These calculated values have been blurred a little, so none is exact.

Going by approximate r2SCAN (Ansatz, on a learned potential's structure, mesh ang: 24), the segregation energy per defect for the Σ5(310) Ir tilt boundary decorated with Cl at the open substitutional site should be -2.54 eV.
The approximate LDA (VASP, on a learned potential's structure) segregation energy per defect for a Σ3(112) grain boundary in Mo with N in hole 1 is -2.05 eV.
Here the segregation energy per defect for the Ru(21-30) GB with O_i at site 1 is given by approximate LDA (VASP, on a learned potential's structure, mesh ang: 32) as about -2.56 eV.
For the Σ17(410) GB of Cu with S inserted in cavity 1, approximate r2SCAN (Ansatz, relaxing) gives the segregation energy per defect as about -0.99 eV.
With exchange and correlation described by approximate DFT-r2SCAN, the segregation energy per defect for a Σ5(310) grain boundary in Cu with C in hole 1 and O for its roomy atom and its tight atom taken out is -1.15 eV.
Approximate r2SCAN (VASP, on a learned potential's structure, coarse mesh) segregation energy per defect for a (11-23) grain boundary in Ru with O in hole 1: -1.83 eV.
Q: What is the approximate r2SCAN (Ansatz, relaxing) segregation energy per defect for the Σ3(112) copper grain boundary with hydrogen in interstice 1 and silicon replacing the host atom at the tight site? A: about -0.07 eV.
Approximate HSE06 (Ansatz, on a learned potential's structure, coarse mesh) segregation energy per defect for a (10-12) grain boundary in Ru with a vacancy at the expanded site: about -0.08 eV.
The approximate DFT-r2SCAN result for the segregation energy per defect of a Σ3(112) boundary in tungsten, modeled in a 3-fold cell, with H occupying interstitial void 1 and P substituting for W at the roomy site is about -0.3 eV.
The approximate r2SCAN (VASP, on a learned potential's structure, coarse mesh) functional places the segregation energy per defect for a Σ3(111) grain boundary in Mo with its roomy atom taken out at about -3.05 eV.
Approximate LDA (VASP, on a learned potential's structure, mesh ang: 32) | the Ru(10-11) GB with O_i at site 1 | segregation energy per defect | about -1.43 eV
If approximate r2SCAN (Ansatz, on a learned potential's structure, coarse mesh) is used for a (21-30) grain boundary of ruthenium whose interstitial holes 1 and 2 are both filled by O, the resulting segregation energy per defect is about -2.44 eV.
Approximate DFT-r2SCAN segregation energy per defect for the Ru(20-21) GB with O_i at site 2: -0.93 eV.
According to approximate r2SCAN (VASP, on a learned potential's structure, cutoff ev: 450, grain ang: 13, mesh ang: 32, relaxed ang: 9), the segregation energy per defect for a Σ19(331) grain boundary in Cu with S for its roomy atom, in a 2-fold cell equals -0.96 eV.
